{"formula": "ordered Cd0.5Zn0.5S", "sg": "Pna2_1, #33", "xc": "ML-r2SCAN", "maximum piezoelectric strain constant in shear [pC/N]": 8.7}